Surrogate-model predictions

According to estimated r2SCAN+rVV10, a V$_{3}$Ge (110) [Pm$\bar{3}$n]/RbCl (100) [Fm$\bar{3}$m] stack (remark: this method failed a lab check: work of separation) has a work of separation of 0.57 J/m².

According to estimated r2SCAN+rVV10, a Pd$_{7}$Se$_{2}$ (001) [P2$_{1}$/c]/Bi$_{2}$TeO$_{6}$ (010) [Cmce] stack (remark: this method failed a lab check: work of separation) has a work of separation of 1.17 J/m².

At the estimated r2SCAN+rVV10 level, a HfTe$_{3}$ (001) [P2$_{1}$/m]/Ni$_{3}$Se$_{2}$ (10$\bar{1}$1) [R32] stack shows a work of separation of 0.56 J/m².

According to estimated r2SCAN+rVV10, a Sn (100) [I4$_{1}$/amd]/Li$_{2}$Se (110) [Fm$\bar{3}$m] stack (remark: this method failed a lab check: work of separation) has a work of separation of 0.51 J/m².

At the estimated r2SCAN+rVV10 level, a Co$_{2}$AlSi$_{2}$ (01$\bar{1}$1) [P$\bar{3}$m1]/Pd$_{3}$Sn (110) [Pm$\bar{3}$m] stack shows a work of separation of 3.21 J/m².

According to estimated r2SCAN+rVV10, Fe (110) on a SrF$_{2}$ (110) substrate (remark: this method failed a lab check: a work of adhesion's change between two substrates) has a work of separation of 0.63 J/m².

According to estimated r2SCAN+rVV10, P6/mmm YB2(10-11) on Pm-3m BaMoO3(110) has a work of separation of 1.91 J/m².

According to estimated r2SCAN+rVV10, a Hf$_{2}$Te (001) [C2/m]/Ag$_{3}$Sn (001) [Pmmn] stack has a work of separation of 1.13 J/m².

At the estimated r2SCAN+rVV10 level, a PrHg (111) [Pm$\bar{3}$m]/ZrMo$_{2}$ (111) [Fd$\bar{3}$m] stack shows a work of separation of 3.61 J/m².

According to estimated r2SCAN+rVV10, Fm-3m Au(100) on P63/mmc ScTe(10-11) has a work of separation of 2.58 J/m².

According to estimated r2SCAN+rVV10, a ThCl$_{4}$ (101) [I4$_{1}$/amd]/RbDyO$_{2}$ (10$\bar{1}$1) [R$\bar{3}$m] stack has a work of separation of 0.57 J/m².

According to estimated r2SCAN+rVV10, a SrSn (001) [Cmcm]/Ti$_{2}$Se (010) [Pnnm] stack has a work of separation of 1.7 J/m².

At the estimated r2SCAN+rVV10 level, Fm-3m LaS(100) on I4/mmm HfH2(101) shows a work of separation of 1.12 J/m².

At the estimated r2SCAN+rVV10 level, a TiIr$_{3}$ (100) [Pm$\bar{3}$m]/TeO$_{2}$ (100) [P4$_{1}$2$_{1}$2] stack (remark: this method failed a lab check: work of separation) shows a work of separation of 2.57 J/m².

At the estimated r2SCAN+rVV10 level, a KSmS$_{2}$ (10$\bar{1}$4) [R$\bar{3}$m]/CuInSe$_{2}$ (110) [I$\bar{4}$2d] stack shows a work of separation of 0.54 J/m².

According to estimated r2SCAN+rVV10, a VRh$_{3}$ (111) [Pm$\bar{3}$m]/Pd (100) [Fm$\bar{3}$m] stack has a work of separation of 4.27 J/m².

According to estimated r2SCAN+rVV10, a NaBr (100) [Fm$\bar{3}$m]/VFeSb (110) [F$\bar{4}$3m] stack has a work of separation of 0.49 J/m².

According to estimated r2SCAN+rVV10, a SrAgP (10$\bar{1}$0) [P6$_{3}$/mmc]/Si (100) [Fd$\bar{3}$m] stack has a work of separation of 1.62 J/m².

At the estimated r2SCAN+rVV10 level, Fm-3m ZrN(100) on I4/mcm Ir3Si(101) shows a work of separation of 3.39 J/m².

According to estimated r2SCAN+rVV10, a ZrB$_{12}$ (100) [Fm$\bar{3}$m]/Er (0001) [P6$_{3}$/mmc] stack has a work of separation of 4.29 J/m².

According to estimated r2SCAN+rVV10, a Pd (100) [Fm$\bar{3}$m]/YPtSb (110) [F$\bar{4}$3m] stack (remark: this method failed a lab check: work of separation) has a work of separation of 3.07 J/m².

At the estimated r2SCAN+rVV10 level, a LaPd$_{3}$ (100) [Pm$\bar{3}$m]/Ta$_{2}$C (01$\bar{1}$1) [P$\bar{3}$m1] stack shows a work of separation of 3.87 J/m².

At the estimated r2SCAN+rVV10 level, a LaGa$_{2}$ (0001) [P6/mmm]/Cr$_{2}$AlC (10$\bar{1}$0) [P6$_{3}$/mmc] stack shows a work of separation of 1.93 J/m².

At the estimated r2SCAN+rVV10 level, a Sr (0001) [P6$_{3}$/mmc]/Co (0001) [P6$_{3}$/mmc] stack shows a work of separation of 2.23 J/m².